Q: What does ML-r2SCAN with HSE06 band edges give for LaSe on β-Ga2O3(100) (remark: this method failed a lab check)?
A: The electron barrier is 0.1 eV.

Task: estimate the ML-r2SCAN with HSE06 band edges result for Nb3Au2/ZnSe(001) (remark: this method failed a lab check).
Answer: electron barrier 1.1 eV

Task: estimate the ML-r2SCAN with HSE06 band edges result for YZn12/SiGe(100) (remark: this method failed a lab check).
Answer: electron barrier 0.5 eV

Q: What does ML-r2SCAN with HSE06 band edges give for Nb3Rh/AlN(0001) (remark: this method failed a lab check)?
A: The electron barrier is 2.7 eV.

Task: estimate the ML-r2SCAN with HSE06 band edges result for ErPt2/diamond(110) (remark: this method failed a lab check; 4f levels left out).
Answer: electron barrier 4.1 eV

Task: estimate the ML-r2SCAN with HSE06 band edges result for ZrNi3/diamond(111) (remark: this method failed a lab check).
Answer: electron barrier 4.2 eV

Q: What does ML-r2SCAN with HSE06 band edges give for RhGe on BeTe(001) (remark: this method failed a lab check)?
A: The electron barrier is 2.0 eV.

Task: estimate the ML-r2SCAN with HSE06 band edges result for NbN on Si(110), with segregated Ge (remark: this method failed a lab check).
Answer: electron barrier 0.5 eV

Q: What does ML-r2SCAN with HSE06 band edges give for La4Rh3/6H-SiC(000-1) (remark: this method failed a lab check)?
A: The electron barrier is 1.7 eV.

Task: estimate the ML-r2SCAN with HSE06 band edges result for ZrNi2Ga/ZnSe(110) (remark: this method failed a lab check).
Answer: electron barrier 0.7 eV

Task: estimate the ML-r2SCAN with HSE06 band edges result for La2Ni3/diamond(110) (remark: this method failed a lab check).
Answer: electron barrier 4.1 eV

Task: estimate the ML-r2SCAN with HSE06 band edges result for Ti3Pt/SiGe(100) (remark: this method failed a lab check).
Answer: electron barrier 0.5 eV

Q: What does ML-r2SCAN with HSE06 band edges give for Er3Si5/O-terminated diamond(111) (remark: this method failed a lab check; 4f levels left out)?
A: The electron barrier is 3.3 eV.

Task: estimate the ML-r2SCAN with HSE06 band edges result for ScGe/diamond(100) (remark: this method failed a lab check).
Answer: electron barrier 4.0 eV

Task: estimate the ML-r2SCAN with HSE06 band edges result for RuGa/ZnO(10-10) (remark: this method failed a lab check).
Answer: electron barrier 0.0 eV

Q: What does ML-r2SCAN with HSE06 band edges give for YB12/InGaP2(001) (remark: this method failed a lab check)?
A: The electron barrier is 0.6 eV.

Q: What does ML-r2SCAN with HSE06 band edges give for ZrFe2/Si(100) (remark: this method failed a lab check)?
A: The electron barrier is 0.3 eV.

Q: What does ML-r2SCAN with HSE06 band edges give for Pt3Te4/ZnO(000-1) (remark: this method failed a lab check)?
A: The electron barrier is 1.9 eV.

Q: What does ML-r2SCAN with HSE06 band edges give for Zr3Cu4Si2/6H-SiC(0001) (remark: this method failed a lab check)?
A: The electron barrier is 0.6 eV.

Task: estimate the ML-r2SCAN with HSE06 band edges result for CaSi2 on Cd2SeTe(110) (remark: this method failed a lab check).
Answer: electron barrier -0.4 eV

Task: estimate the ML-r2SCAN with HSE06 band edges result for Be5Au/InP(100) (remark: this method failed a lab check).
Answer: electron barrier 0.3 eV

Q: What does ML-r2SCAN with HSE06 band edges give for V3Si on 4H-SiC(0001) (remark: this method failed a lab check)?
A: The electron barrier is 0.9 eV.

Q: What does ML-r2SCAN with HSE06 band edges give for Nb3Ga2/BP(110) (remark: this method failed a lab check)?
A: The electron barrier is 1.2 eV.

Task: estimate the ML-r2SCAN with HSE06 band edges result for V2Ga5/GaN(10-10) (remark: this method failed a lab check).
Answer: electron barrier 0.9 eV

Task: estimate the ML-r2SCAN with HSE06 band edges result for TiSi2/H-terminated diamond(111) (remark: this method failed a lab check).
Answer: electron barrier 4.8 eV

Task: estimate the ML-r2SCAN with HSE06 band edges result for YRh2/AlN(10-10) (remark: this method failed a lab check).
Answer: electron barrier 3.0 eV

Q: What does ML-r2SCAN with HSE06 band edges give for Sc2Pt on AlGaSb2(110) (remark: this method failed a lab check)?
A: The electron barrier is 0.3 eV.

Q: What does ML-r2SCAN with HSE06 band edges give for Au3In/AlGaN2(000-1) (remark: this method failed a lab check)?
A: The electron barrier is 2.9 eV.

Task: estimate the ML-r2SCAN with HSE06 band edges result for TiSe/Ga2AsP(110) (remark: this method failed a lab check).
Answer: electron barrier 1.1 eV

Q: What does ML-r2SCAN with HSE06 band edges give for Pd3Sn/Si(111), with B segregated at the interface (remark: this method failed a lab check)?
A: The electron barrier is 0.7 eV.

Q: What does ML-r2SCAN with HSE06 band edges give for Ti2Pd3/AlN(000-1) (remark: this method failed a lab check)?
A: The electron barrier is 2.3 eV.

Task: estimate the ML-r2SCAN with HSE06 band edges result for Ta2AlC on ZnO(000-1) (remark: this method failed a lab check).
Answer: electron barrier 0.1 eV